## LiAlSiO4 [Pnma, no. 62], neutral Li vacancy, Li-rich
ML-DFT (r2SCAN) results
formation enthalpy: 6.07 eV

## W2Ru5AlCu2 [P4/mbm, no. 127]
ML-DFT (r2SCAN) results
plasma frequency: 3.56 eV

## tetragonal InGaP2 (100) [zincblende (110)]/orthorhombic GeAsSe (001) stack
ML-r2SCAN+rVV10 results
remark: this method failed a lab check
ideal work of separation: 0.29 J m⁻²

## CoNiAs4 [P2_1/c, no. 14], Ni–As antisite pair, charge: 0
ML-DFT (r2SCAN) results
site-exchange energy for two neighboring atoms: 2.64 eV

## amorphous 50HfO2-29SiO2-21WO3 (mol%)
ML-r2SCAN+rVV10 results
remark: a learned potential made the glass
formation energy per atom: -3.08 eV/atom

## Sr3Ca2Mg37Ga4Rh3 [C2/m]
ML-DFT (r2SCAN) results
formation energy: -0.17 eV/atom

## Ba6SrBr14 [R-3, no. 148]
ML-DFT (r2SCAN) results
formation energy: -2.50 eV/atom

## ZnSe/Al0.8125Ga0.1875P on GaP(001)
ML-HSE06 with spin–orbit coupling results
remark: this method failed a lab check
valence-band offset (ZnSe minus Al0.8125Ga0.1875P): 0.18 eV

## PbTi0.5Zr0.5O3–SrSn0.75Hf0.25O3 heterointerface on a (001) SrTiO3 substrate
an ML model of a dielectric-dependent hybrid with spin–orbit coupling results
remark: this method failed a lab check
conduction-band offset (SrHf0.25Sn0.75O3 minus PbZr0.5Ti0.5O3): 0.97 eV

## ZnS (001) covered by V3Sn
ML-DFT (r2SCAN) results
areal energy density of the interface: 0.66 J m⁻²

## amorphous 75.9SiO2-14.9Al2O3-9.2GeO2 (mol%)
ML-r2SCAN+rVV10 results
remark: a learned potential made the glass
formation energy per atom: -2.89 eV/atom

## SrSnO3–SrTiO3 heterointerface on a (001) K0.5Ag0.5TaO3 substrate
an ML model of a dielectric-dependent hybrid with spin–orbit coupling results
remark: this method failed a lab check
valence-band offset (SrSnO3 minus SrTiO3): -1.03 eV

## zirconium in aluminum at 900 K
ML-DFT (r2SCAN) results
ΔG_seg at grain boundaries: -0.42 eV

## amorphous Zn62Sn16W13Ga9 oxide
ML-DFT (r2SCAN) results
remark: a learned potential made the glass
total dielectric constant (electronic + ionic): 14.3

## bilayer NiPS3
ML-r2SCAN+rVV10 results
remark: this method failed a lab check
W_sep: 0.276 J m⁻²

## Zr2TiN4 [R-3m, no. 166]
ML-r2SCAN, quasi-harmonic to first order results
mean linear thermal expansion coefficient at 300 K from r2SCAN: 11.4 10⁻⁶/K

## cubic Cu3Au (111)/cubic BAs (111)B stack, fit 2
ML-r2SCAN+rVV10 results
remark: this method failed a lab check
ideal work of separation: 2.05 J m⁻²

## MgAgInGa [R3m]
ML-DFT (r2SCAN) results
formation energy: -0.07 eV/atom

## SrAl(HAsO4)(AsO4)·2H2O(001) surface [P2_1, no. 4]
ML-r2SCAN+rVV10 results
surface energy σ: 0.67 J m⁻²

## IrGdWO6 [P3, no. 143]
ML-DFT (r2SCAN) results
electronic dielectric permittivity ε_el (r2SCAN meta-GGA): 6.41

## amorphous Ta37Hf32La31 oxide
ML-DFT (r2SCAN) results
remark: a learned potential made the glass
total dielectric constant (electronic + ionic): 20.6

## Mn2Ti3N5 [P4/nmm]
ML-DFT (r2SCAN) results
shear modulus: 150 GPa

## AgZnCrF6 [P-31c]
ML-hybrid DFT (HSE06) results
predicted band gap: 4.62 eV

## Cs2Ba2Mn3TeO12(0001) surface [P-3m1, no. 164], from the bulk band edges
ML-r2SCAN+U results
ionization energy: 4.43 eV